Machine-learning estimates, not calculations

- rutile (TiO2), P_O-K_i pair: estimated HSE06 binding energy for E_F pinned at the host's own trapped hole's level -0.16 eV
- Si-I, interstitial Fe directly beside Fe at an interstitial site: ML-HSE06 energy released by the reaction Fe_i(0) + Fe_i(0) → Fe_i–Fe_i(0) 0.35 eV
- α-Al2O3, C on Al's site next to interstitial Cu: estimated HSE06 complex binding energy for total charge -3 4.67 eV
- 4H-SiC, Sc on Si's site next to interstitial Li: ML-estimated HSE06 binding energy when E_F lies at the conduction band's bottom 0.92 eV